Estimated by a model fitted to DFT

zinc-blende SiGe (F-43m), N on Ge's site next to vanadium (V, which isn't a vacancy) on Ge's site, an ordered alloy
functional: surrogate hybrid DFT (HSE06)
binding energy of the complex for (N_Ge-vanadium_Ge)[0] from N_Ge[+] + vanadium_Ge[−] (positive if bound): 0.69 eV

4H-SiC, nearest-neighbor pair of a Mn atom at an interstitial site and Bi replacing a Si atom
functional: estimated HSE06
defect-pair binding energy for Bi_Si(0) + Mn_i(0) → Bi_Si–Mn_i(0): 1.01 eV

bulk 2H-MoS2, Ca_Mo-Y_Mo pair
functional: ML-HSE06
charge-neutral pair binding energy: 1.14 eV

HfZrO4 (Pc), nearest-neighbor pair of the hafnium vacancy and a zinc atom occupying a hafnium site, an ordered alloy
functional: surrogate HSE06
stabilization energy of the pair in Zn_Hf(-2) + v_Hf(0) → Zn_Hf–v_Hf(-2): 0.8 eV

zinc-blende ZnS (F-43m), Cl on S's site next to Ti on Zn's site
functional: ML-estimated HSE06
equilibrium binding energy at the conduction band's bottom: 0.94 eV

MgO (Fm-3m), P at a Mg site paired with an Y atom occupying a Mg site
functional: ML-HSE06
binding energy for P_Mg(+3) + Y_Mg(+1) → P_Mg–Y_Mg(+4): -0.9 eV

In0.5Ga0.5As, with In and Ga in alternate (001) planes (the real alloy is mostly random), B on Ga's site next to N on As's site
functional: surrogate HSE06
fixed-charge binding energy for B_Ga(0) + N_As(0) + 2 e⁻ → B_Ga–N_As(-2): -0.35 eV

β-Ga2O3, complex of a barium atom occupying a gallium site and iodine substituting for oxygen
functional: estimated HSE06
pair binding energy at total charge 0: 0.79 eV

HfO2 (Pca21), La_Hf-O_i complex
functional: ML-predicted HSE06
charge-conserving binding energy for La_Hf(-1) + O_i(+2) → La_Hf–O_i(+1): 1.01 eV

zinc-blende InP, substitutional Y on the In site next to P occupying one In site
functional: surrogate HSE06
binding energy (positive if they attract) (P_In(+1) + Y_In(0) → P_In–Y_In(+1)): 0.18 eV

Ge, interstitial vanadium atom next to an interstitial nitrogen atom
functional: ML-HSE06 hybrid DFT
binding energy (positive if they attract) (between neutral defects): 1.9 eV

cubic BN, Al_B-P_N pair
functional: ML-estimated HSE06
binding energy with pair and constituents neutral: -0.91 eV

zinc-blende GaSb, N_Sb-Ti_Ga pair
functional: ML-estimated HSE06
complex binding energy, N_Sb(0) + Ti_Ga(+1) → N_Sb–Ti_Ga(+1): 0.11 eV

bixbyite In2O3 (Ia-3), Sn atom occupying an In site paired with a Mn_i interstitial
functional: ML-estimated HSE06
association energy for Sn_In(+1) + Mn_i(0) → Sn_In–Mn_i(+1): -0.01 eV

rhombohedral LaAlO3, V_O-Al_i complex
functional: ML-predicted HSE06
energy lowering upon pairing, v_O(0) + Al_i(+1) → v_O–Al_i(+1): 1.27 eV

wurtzite GaN, hydrogen interstitial beside a hafnium atom occupying a gallium site
functional: ML-estimated HSE06
pair binding energy at total charge +2: -0.27 eV

sinoite (Si2N2O), first-neighbour pair formed by Hf at a site normally held by Si and Hf at a site normally held by Si
functional: ML-estimated HSE06
binding energy (positive if they attract) (Hf_Si(0) + Hf_Si(0) → Hf_Si–Hf_Si(0)): 0.12 eV

hexagonal La2O3, nearest-neighbor pair of interstitial Mn and P on the O site
functional: estimated HSE06
fixed-charge binding energy (q = 0): 1.1 eV

β-Si3N4, Se substituting for N with the Si monovacancy as its nearest neighbour
functional: surrogate HSE06
pair binding energy at total charge -2: 4.32 eV

α-quartz SiO2, B on Si's site next to interstitial N
functional: estimated HSE06
binding energy for B_Si(0) + N_i(+1) → B_Si–N_i(+1): 2.95 eV

fluorite CaF2, Ta on Ca's site next to interstitial F
functional: surrogate HSE06
Fermi-level-dependent binding energy at the conduction band's bottom: -0.64 eV

silicon, complex of a Bi_Si substitution and a Cu atom at an interstitial site
functional: ML-estimated HSE06
energy lowering upon pairing, Bi_Si(+1) + Cu_i(0) → Bi_Si–Cu_i(+1): 0.02 eV

monoclinic ZrO2, nearest-neighbour pair of K on the Zr sublattice and one Y atom in place of a host Zr atom
functional: ML-predicted HSE06
binding energy (Fermi level at the host's own trapped hole's level): 0.38 eV

zircon-type ZrSiO4, F_O-C_i pair
functional: ML-estimated HSE06
complex binding energy, F_O(-1) + C_i(-2) → F_O–C_i(-3): 0.87 eV

w-AlN, 1NN complex of Mg at a site normally held by Al with one K atom in place of a host Al atom
functional: ML-predicted HSE06
binding energy (positive if they attract) (K_Al(+1) + Mg_Al(-1) → K_Al–Mg_Al(0)): 0.82 eV

cubic GaAs, gallium vacancy paired with a manganese interstitial
functional: ML-estimated HSE06
binding energy of the neutral pair: 2.8 eV

θ-Al2O3, Mn substituting for Al beside B in place of one Al atom
functional: ML-estimated HSE06
binding energy of the pair in charge state +2: 0.31 eV

Cu2O (Pn-3m), hafnium in place of one copper atom next to nickel at a copper site
functional: ML-estimated HSE06
binding energy (positive if they attract) (Hf_Cu(0) + Ni_Cu(-1) → Hf_Cu–Ni_Cu(-1)): 0.37 eV

wurtzite ZnO, substitutional C on the O site directly beside a single Mg atom replacing Zn
functional: ML-estimated HSE06
binding energy for E_F pinned at the conduction band's bottom: -0.26 eV

anatase TiO2, Lu_Ti-H_i pair
functional: surrogate HSE06
complex binding energy with E_F at the conduction band's bottom: 0.05 eV

cubic diamond (C), first-neighbour pair formed by N at a site normally held by C and Si at a site normally held by C
functional: ML-HSE06
binding energy (positive if they attract) (between neutral defects): 1 eV